These calculated values have been blurred a little, so none is exact

{"compound": "monoclinic HfO2", "space_group": "P21/c", "system": "N_O-H_i pair", "method": "approximate HSE06", "transition level below conduction band (0/-2) [eV]": 1.69}
{"compound": "diamond", "system": "missing C atom", "method": "approximate HSE06", "distance of the +1/0 level below the conduction band [eV]": 4.65}
{"compound": "monoclinic ZrO2", "space_group": "P21/c", "system": "La replacing a Zr atom paired with Mg on the Zr site", "method": "approximate HSE06", "remark": "the host may rearrange around La_Zr–Mg_Zr(0); the host may rearrange around La_Zr–Mg_Zr(-1)", "0/-1 level below the conduction band minimum [eV]": 4.17}
{"compound": "silicon", "system": "Al_Si-Fe_i pair", "method": "approximate HSE06", "remark": "at or just beyond a band edge in HSE06", "0/-1 thermodynamic level below the CBM [eV]": 0.04}